## FeInMg6N10Si3 in Pbca, no. 61
ML-r2SCAN results
bulk modulus K: 159 GPa